Surrogate-model predictions for possibly hypothetical materials.

an ML model of a dielectric-dependent hybrid+SOC run on β-(Al₀.₆₂₅Ga₀.₃₇₅)₂O₃/β-Ga₂O₃ on β-Al₁.₂₅Ga₀.₇₅O₃(2̄01) (remark: this method failed a lab check) finished: barrier height for holes going from the first layer to the second layer = -0.32 eV